single-layer ZrS2 contacted by NbS2 by ML-r²SCAN+rVV10 with HSE06 band edges (remark: this method failed a lab check) => barrier height Φ_Bn 1.13 eV
amorphous GeO2-Ta2O5-SiO2-SrO (15.9 mol% SiO2, 13.6 mol% Ta2O5 and 12.5 mol% SrO, balance GeO2) by ML-r²SCAN+rVV10 (remark: a learned potential made the glass) => modulus of elasticity in tension 64 GPa
R-3m NaInSe2(01-12) on P6/mmm CoSn(10-10) by ML-r²SCAN+rVV10 (remark: this method failed a lab check) => work per unit area to separate the interface into two free surfaces 1.27 J/m^2
Ti3Tl on amorphous Al2O3 with 4.5 O/nm² between them by ML-DFT-r2SCAN (remark: a learned potential made the glass; this method failed a lab check) => effective work function of the metal on the dielectric 3.90 eV
junction between GaAs and Al0.125Ga0.875As0.75Sb0.25, (001) orientation, at the in-plane lattice constant of InP by ML-HSE06+SOC (remark: this method failed a lab check) => valence band lineup (GaAs measured from Al0.125Ga0.875As0.75Sb0.25) -0.07 eV
Bi3O4Cl [P4/mmm] by ML-r²SCAN+rVV10 => incompressibility 61 GPa
SrCa2Au6 [#71] by ML-DFT-r2SCAN => Drude plasma energy ħΩ_p 4.33 eV
Rb2CdSiSe4 [#121] by ML-r²SCAN+rVV10 => incompressibility 27.0 GPa
C2H7O2N3 [#2] by ML-r²SCAN+rVV10 => m_h 5.6 m_0
TiPt8 on 4H-SiC(000-1) by ML-r²SCAN with HSE06 band edges (remark: this method failed a lab check) => barrier height Φ_Bn 1.01 eV
amorphous Si78Zr22 oxynitride with 34% N by ML-r²SCAN+rVV10 (remark: a learned potential made the glass) => modulus of elasticity in tension 121 GPa
FrLuTe2 [#2] by ML-r²SCAN+rVV10 => conduction-band effective mass 0.49 m_0